Estimated by a model fitted to DFT

Calculations on the Fd-3m YPt2 (110)/P6_222 NbSi2 (10-10) interface with surrogate r2SCAN+rVV10 yield a work per unit area to separate the interface into two free surfaces of 4.11 J/m^2.
Calculations on F-43m InP(110) on Amm2 KNbO3(010) with surrogate r2SCAN+rVV10 yield a work per unit area to separate the interface into two free surfaces of 0.93 J/m^2.
Calculations on the P6_3/mmc Tc (10-10)/Fm-3m TaC (100) interface with surrogate r2SCAN+rVV10 yield a work per unit area to separate the interface into two free surfaces of 3.35 J/m^2.
Calculations on the R-3m SnSb2Te4 (0001)/P6_3/mmc SrCuAs (10-12) interface with surrogate r2SCAN+rVV10 yield a work per unit area to separate the interface into two free surfaces of 0.68 J/m^2.
Calculations on the Pm-3m TbHg (110)/Pm-3m Ti3AlN (110) interface with surrogate r2SCAN+rVV10 yield a work per unit area to separate the interface into two free surfaces of 3.1 J/m^2.
With surrogate r2SCAN+rVV10, we obtain for the Fd-3m LaPt2 (110)/P6_3mc GaN (11-20) interface (remark: this method failed a lab check: work of separation) a work per unit area to separate the interface into two free surfaces of 2.1 J/m^2.
Calculations on the I-42d AgGaSe2 (110)/R-3m RbErO2 (0001) interface with surrogate r2SCAN+rVV10 yield a work per unit area to separate the interface into two free surfaces of 0.29 J/m^2.
With surrogate r2SCAN+rVV10, we obtain for the I4/mcm TiSb2 (112)/P-3m1 CaZn2P2 (0001) interface (remark: this method failed a lab check: work of separation) a work per unit area to separate the interface into two free surfaces of 0.86 J/m^2.
Calculations on the I4/mmm MoSi2 (101)/I-42d CuPN2 (100) interface with surrogate r2SCAN+rVV10 (remark: this method failed a lab check: work of separation) yield a work per unit area to separate the interface into two free surfaces of 2.92 J/m^2.
Calculations on a Sr (111)/GeO2 (101) (rutile type) stack with surrogate r2SCAN+rVV10 (remark: this method failed a lab check: a work of adhesion's change between two substrates) yield a reversible work per unit area to separate the interface into two free surfaces of 3.56 J/m^2.
Calculations on the Fd-3m HfMo2 (111)/C2/m Ga4GeO8 (20-1) interface with surrogate r2SCAN+rVV10 (remark: this method failed a lab check: work of separation) yield a work per unit area to separate the interface into two free surfaces of 1.56 J/m^2.
Calculations on the Pnma PdSi (101)/P4_2/mnm MoO2 (100) interface with surrogate r2SCAN+rVV10 yield a work per unit area to separate the interface into two free surfaces of 1.13 J/m^2.
Calculations on the I4_1/amd MoB (001)/Pm-3m LaMg (100) interface with surrogate r2SCAN+rVV10 yield a work per unit area to separate the interface into two free surfaces of 2.88 J/m^2.
Calculations on P3121 IrGe4(10-11) on Fm-3m Pd(100) with surrogate r2SCAN+rVV10 yield a work per unit area to separate the interface into two free surfaces of 3.44 J/m^2.
With surrogate r2SCAN+rVV10, we obtain for the Fm-3m ErSb (100)/Im-3m Ir3Ge7 (100) interface a work per unit area to separate the interface into two free surfaces of 1.45 J/m^2.
Calculations on the P6_3/mmc Ta2AlC (0001)/P6/mmm YSi2 (10-11) interface with surrogate r2SCAN+rVV10 yield a work per unit area to separate the interface into two free surfaces of 3.97 J/m^2.
With surrogate r2SCAN+rVV10, we obtain for the P6/mmm YGa2 (0001)/Fm-3m ZrO2 (110) interface (remark: this method failed a lab check: work of separation) a work per unit area to separate the interface into two free surfaces of 2.19 J/m^2.
Calculations on the P6/mmm NbAu2 (10-10)/Pmmn Cu3Sn (100) interface with surrogate r2SCAN+rVV10 yield a work per unit area to separate the interface into two free surfaces of 3.49 J/m^2.
With surrogate r2SCAN+rVV10, we obtain for R-3m HgIn(11-20) on P42/mnm MnF2(100) (remark: this method failed a lab check: work of separation) a work per unit area to separate the interface into two free surfaces of 0.45 J/m^2.
With surrogate r2SCAN+rVV10, we obtain for the I4/mmm Pt2Si (112)/Pnma GdScO3 (110) interface (remark: this method failed a lab check: work of separation) a work per unit area to separate the interface into two free surfaces of 1.32 J/m^2.
Calculations on I-42m Cu2ZnGeS4(110) on Fm-3m Cs2PbCl6(110) with surrogate r2SCAN+rVV10 yield a work per unit area to separate the interface into two free surfaces of 0.26 J/m^2.
With surrogate r2SCAN+rVV10, we obtain for the P6_3/mmc BaAgSb (0001)/I222 Ag2BaSnS4 (100) interface a work per unit area to separate the interface into two free surfaces of 0.65 J/m^2.
With surrogate r2SCAN+rVV10, we obtain for Pnma FeB(110) on Cmcm NiB(110) a work per unit area to separate the interface into two free surfaces of 4.33 J/m^2.
Calculations on the P-31m Ta2N (10-10)/Pna2_1 CdP2 (010) interface with surrogate r2SCAN+rVV10 (remark: this method failed a lab check: work of separation) yield a work per unit area to separate the interface into two free surfaces of 2.41 J/m^2.